Values estimated by a neural network

| Compound | Symmetry | Case | Theory | Remark | Result |
|---|---|---|---|---|---|
| hexagonal Hf2S (0001) on top of B3 AlSb (110) | - | - | ML-r2SCAN+rVV10 with HSE06 band edges | this method failed a lab check | electron barrier 0.83 eV |
| monoclinic K2LiN3H6 | P21, monoclinic | - | ML-r2SCAN | without LO-TO splitting | top optical phonon 3554 cm-1 |
| Sr2YScS5 | Cmc21 | - | ML-r2SCAN and r2SCAN+rVV10 | - | electronic permittivity 5.50 |
| amorphous Ni72Si16P12 | - | - | ML-r2SCAN | a learned potential made the glass | density 7.69 g/cm³ |
| monoclinic In2Ni2O5 | C2/m, monoclinic | - | ML-HSE06 | - | electronic permittivity 4.41 |
| tetragonal MgHBr | P4/nmm, tetragonal | - | ML-r2SCAN+rVV10 | - | mean electron mass 0.44 m_e |
| Zn3Mo on a-ZrO2 | - | - | ML-r2SCAN | a learned potential made the glass; this method failed a lab check | effective work function 3.91 eV |
| PbSn0.5Ti0.5O3–YSc0.5In0.5O3 heterointerface, strained to Ba0.5Ca0.5HfO3 (001) | - | - | an ML model of a dielectric-dependent hybrid with spin–orbit coupling | this method failed a lab check | electron barrier from the first layer into the second 2.31 eV |
| amorphous As34Ge13S45Se8 | - | - | ML-r2SCAN+D3 | a learned potential made the glass | formation energy -0.11 eV/atom |
| In0.0625Ga0.9375N–In0.125Al0.5Ga0.375N heterointerface, strained to AlN (0001) | - | - | ML-HSE06 with spin–orbit coupling | this method failed a lab check | hole barrier from the first layer into the second 0.28 eV |
| amorphous Sb0.48Te0.44S0.08 | - | - | ML-r2SCAN+rVV10 | a learned potential made the glass | formation energy 0.01 eV/atom |
| 1L-α-In2Se3 (tetrahedral In down) contacted by TiN (100) | - | - | ML-r2SCAN+rVV10 | - | unrelaxed work of separation 0.57 J/m² |
| rhombohedral Hf3PdO8 | R-3m, rhombohedral | - | ML-r2SCAN+U+rVV10 | - | estimated band gap 1.76 eV |
| Ca3La2WO9 | P-3m1 | - | ML-r2SCAN | - | estimated band gap 2.98 eV |
| cubic GaIn8Pd3 | Pm-3m, cubic | - | ML-r2SCAN | - | bulk modulus 77 GPa |
| face-centered cubic Al (111)/Fe (100) (Fm-3m), fit 2 | - | - | ML-r2SCAN+rVV10 | this method failed a lab check | work of separation 3.70 J/m² |
| bilayer Li2MoSe4 | - | - | ML-r2SCAN+rVV10 | this method failed a lab check | work of separation 0.226 J/m² |
| amorphous Hf0.85Si0.09La0.06Ox | - | - | ML-r2SCAN+rVV10 | a learned potential made the glass | Young's modulus 136 GPa |
| amorphous Ta0.67Mg0.33Ox | - | - | ML-r2SCAN+rVV10 | a learned potential made the glass | formation energy -3.05 eV/atom |
| C impurity in W at T = 500 K | - | - | ML-r2SCAN | - | free energy of segregation to grain boundaries -2.85 eV |
| orthorhombic Mn2IrB | Cmcm, orthorhombic | (112) face | ML-PBEsol | - | work function 4.92 eV |
| Cmcm La3TaO7(001) on P-4m2 InGaSb2(112) [zincblende (110)] | - | - | ML-r2SCAN+rVV10 with HSE06 band edges | - | valence offset (film less substrate) -3.12 eV |
| monolayer TiS3 on Cu(110) | - | - | ML-r2SCAN+rVV10 | - | unrelaxed work of separation 1.51 J/m² |
| YTiTaO6 | P2/m | - | ML-r2SCAN | - | bulk modulus 172 GPa |
| K2NaCuGeTe4 | Cc | (111) surface | ML-r2SCAN | - | surface energy 0.21 J/m2 |
| amorphous Co0.74P0.26 | - | - | ML-r2SCAN | a learned potential made the glass; the modulus is about 15% above a fully relaxed glass's | Young's modulus 173 GPa |
| orthorhombic AuNb5 | Amm2, orthorhombic | - | ML-r2SCAN | - | bulk modulus 186 GPa |
| monoclinic B10Au5N3O18 | Cc, monoclinic | (010) face | ML-r2SCAN+rVV10 | - | ionization energy 6.53 eV |
| monoclinic Be3Mg3Sr2Sb2Te5 | P2, monoclinic | - | ML-r2SCAN+rVV10 | - | mean electron mass 0.44 m_e |
| 1L-ZrS3 contacted by Pt (110) | - | - | ML-r2SCAN+rVV10 with HSE06 band edges | this method failed a lab check | electron barrier 0.35 eV |
| cubic AlAs (110)/cubic ThO2 (110) heterojunction | - | - | ML-r2SCAN+rVV10 with HSE06 band edges | - | valence offset (film less substrate) 3.58 eV |
| Tl impurity in Cu at T = 500 K | - | - | ML-r2SCAN | - | free energy of segregation to grain boundaries -0.75 eV |